{"formula": "a-Si10As37Se53", "xc": "ML-HSE06", "remark": "a learned potential made the glass", "predicted bandgap energy with band tails omitted [eV]": 2.3}
{"formula": "amorphous As81Ti12Y7 oxynitride with 10% N", "xc": "ML-r2SCAN", "remark": "a learned potential made the glass", "predicted gap with tail states [eV]": 2.6}
{"formula": "a-Ga19As23Se44S14", "xc": "ML-HSE06", "remark": "a learned potential made the glass", "predicted bandgap energy with band tails omitted [eV]": 2.2}
{"formula": "amorphous Si27As15Te58", "xc": "ML-r2SCAN+D3", "remark": "a learned potential made the glass", "predicted bandgap energy with band tails omitted [eV]": 1.3}
{"formula": "amorphous Mg61Y27Si12 oxide", "xc": "ML-r2SCAN", "remark": "a learned potential made the glass", "predicted gap with tail states [eV]": 3.9}
{"formula": "a-Si0.51La0.27Al0.22O1.212N0.362", "xc": "ML-HSE06", "remark": "a learned potential made the glass", "predicted gap with tail states [eV]": 4.4}
{"formula": "a-Ge6As13Se9S72", "xc": "ML-r2SCAN+D3", "remark": "a learned potential made the glass", "predicted bandgap energy with band tails omitted [eV]": 2.2}
{"formula": "amorphous Si85Y15 oxynitride with 9% N", "xc": "ML-HSE06", "remark": "a learned potential made the glass", "predicted gap with tail states [eV]": 5.1}
{"formula": "amorphous Mg49As39Al12 oxide", "xc": "ML-HSE06", "remark": "a learned potential made the glass", "predicted gap with tail states [eV]": 4.7}
{"formula": "amorphous Al41Y38Si21 oxide", "xc": "ML-HSE06", "remark": "a learned potential made the glass", "predicted gap with tail states [eV]": 5.5}
{"formula": "amorphous 55.8MgO·38.9SiO2·5.3Al2O3", "xc": "ML-r2SCAN", "remark": "a learned potential made the glass", "predicted gap with tail states [eV]": 4.2}
{"formula": "a-Ge5Si3As56S36", "xc": "ML-HSE06", "remark": "a learned potential made the glass", "predicted bandgap energy with band tails omitted [eV]": 2.1}
{"formula": "amorphous 58Ta2O5·42Y2O3", "xc": "ML-HSE06", "remark": "a learned potential made the glass", "predicted gap with tail states [eV]": 4.9}
{"formula": "a-Ge16Si6Sb78", "xc": "ML-r2SCAN+D3", "remark": "a learned potential made the glass", "predicted bandgap energy with band tails omitted [eV]": 1.1}
{"formula": "amorphous Sb63Sr25Ta12 oxide", "xc": "ML-r2SCAN", "remark": "a learned potential made the glass", "predicted gap with tail states [eV]": 3.0}
{"formula": "amorphous 34.3Y2O3·50.7SiO2·14.9Al2O3", "xc": "ML-r2SCAN", "remark": "a learned potential made the glass", "predicted gap with tail states [eV]": 4.5}